Predictions of a model fitted to DFT for possibly hypothetical materials (not simulated directly)

Calculations on ordered Mg0.4Zn0.6Se0.2S0.8 [I-4m2] (temperature: 300 K) with ML-r2SCAN yield an isotopically pure lattice thermal conductivity of 13.8 W/(m K).

With ML-r2SCAN, we obtain for Be3Rb2S4 [Fmmm] (temperature: 300 K) an isotopically pure lattice thermal conductivity of 2.58 W/(m K).

With ML-r2SCAN+rVV10, we obtain for Zn2HfNCl5 [Pna21] (temperature: 300) a mean lattice thermal conductivity with one isotope of each element at 300 K by the Boltzmann equation in r2SCAN of 0.75 W/(m K).

Calculations on BiCoTl6O6 [P213] (temperature: 300 K) with ML-r2SCAN yield an isotopically pure lattice thermal conductivity of 0.57 W/(m K).

With ML-r2SCAN, we obtain for LiNaGaP7 [P-1] (temperature: 300) a mean lattice thermal conductivity with one isotope of each element at 300 K by the Boltzmann equation in r2SCAN of 0.99 W/(m K).

With ML-r2SCAN, we obtain for Rh3Ni3Ga3S8O4 [C2] (temperature: 300 K) an isotopically pure lattice thermal conductivity of 8.6 W/(m K).

With ML-r2SCAN, we obtain for Al2FeInO6 [C2/c] a mean lattice thermal conductivity with one isotope of each element at 300 K by the Boltzmann equation in r2SCAN of 11.5 W/(m K).

With ML-r2SCAN, we obtain for Ga4BeS7 [Imm2] (temperature: 300) a mean lattice thermal conductivity with one isotope of each element at 300 K by the Boltzmann equation in r2SCAN of 12.9 W/(m K).

With ML-r2SCAN, we obtain for In2MgCu2S5 [Cm] a mean lattice thermal conductivity with one isotope of each element at 300 K by the Boltzmann equation in r2SCAN of 5.9 W/(m K).

Calculations on LuNbO4 (lutetium niobate) [P2/c] (temperature: 300 K) with ML-r2SCAN yield an isotopically pure lattice thermal conductivity of 5.2 W/(m K).

With ML-r2SCAN+rVV10, we obtain for BaSr4Mg3Au6S11 [P21] (temperature: 300) a mean lattice thermal conductivity with one isotope of each element at 300 K by the Boltzmann equation in r2SCAN of 0.65 W/(m K).

Calculations on ordered Al0.0625In0.6875Ga0.25Sb0.5As0.5 [C2/c] (temperature: 300 K) with ML-r2SCAN+rVV10 yield an isotopically pure lattice thermal conductivity of 7.4 W/(m K).

Calculations on NbCuK2O4 [Immm] (temperature: 300 K) with ML-r2SCAN+rVV10 yield an isotopically pure lattice thermal conductivity of 1.68 W/(m K).

With ML-r2SCAN, we obtain for HfCa6O8 [Fm-3m] a mean lattice thermal conductivity with one isotope of each element at 300 K by the Boltzmann equation in r2SCAN of 7.8 W/(m K).

With ML-r2SCAN+rVV10, we obtain for CdSrSe2 [Pmn21] (temperature: 300 K) an isotopically pure lattice thermal conductivity of 1.56 W/(m K).

With ML-r2SCAN, we obtain for AgNbWO6 [R3] (at 300 K) an isotopically pure lattice thermal conductivity of 2.66 W/(m K).